Machine-learning estimates, not calculations

| crystal | theory | remark | work of interfacial separation [J/m^2] |
|---|---|---|---|
| Pnma Ir$_2$Si(100) covered by Pm$\bar{3}$m TiRe(110) | ML-estimated r2SCAN+rVV10 | - | 5.39 |
| Pm-3n Nb3Sn(110) on Fm-3m Au(111) | ML-estimated r2SCAN+rVV10 | - | 4.17 |
| F$\bar{4}$3m BP(100) covered by Pbcn AlTaO$_4$(010) | ML-estimated r2SCAN+rVV10 | - | 2.24 |
| I4$_1$/amd Mg$_2$NF(001) covered by Pm$\bar{3}$m TiRe(100) | ML-estimated r2SCAN+rVV10 | this method failed a lab check: work of separation | 2.12 |
| Cu2ZnGeS4 (001) [I-42m] on NdN (100) [Fm-3m] | ML-estimated r2SCAN+rVV10 | - | 1.36 |
| Fd$\bar{3}$m HfW$_2$(111) covered by Pm$\bar{3}$m LuPd(111) | ML-estimated r2SCAN+rVV10 | - | 3.97 |
| P6$_3$/mmc Sr(0001) covered by P6$_3$/mcm Y$_5$Ge$_3$(0001) | ML-estimated r2SCAN+rVV10 | - | 1.36 |
| I4/mmm WSi$_2$(001) covered by Fm$\bar{3}$m TaN(100) | ML-estimated r2SCAN+rVV10 | - | 3.43 |
| P$\bar{6}$m2 NbN(10$\bar{1}$0) covered by P6$_3$/mmc Dy(10$\bar{1}$1) | ML-estimated r2SCAN+rVV10 | - | 3.41 |
| I$\bar{4}$2d CuInSe$_2$(110) covered by P$\bar{3}$m1 HfTe$_2$(0001) | ML-estimated r2SCAN+rVV10 | this method failed a lab check: work of separation | 0.21 |
| Fd$\bar{3}$m C(100) covered by Im$\bar{3}$m V(100) | ML-estimated r2SCAN+rVV10 | this method failed a lab check: work of separation | 5.06 |
| Pnnm CaBr$_2$(010) covered by P6$_3$/mmc Ta$_2$GaC(0001) | ML-estimated r2SCAN+rVV10 | this method failed a lab check: work of separation | 0.9 |
| Fm-3m LuS(100) on I41/a CaWO4(001) | ML-estimated r2SCAN+rVV10 | this method failed a lab check: work of separation | 1.37 |
| Pm$\bar{3}$m ZrIr$_3$(100) covered by P2$_1$/c Pd$_7$Se$_2$(001) | ML-estimated r2SCAN+rVV10 | - | 4.08 |
| P4/mmm MnPt(001) covered by I4/mcm TiSb$_2$(110) | ML-estimated r2SCAN+rVV10 | - | 2.78 |
| Pm$\bar{3}$m NdCd(111) covered by P$\bar{3}$m1 Ta$_2$C(01$\bar{1}$1) | ML-estimated r2SCAN+rVV10 | - | 2.58 |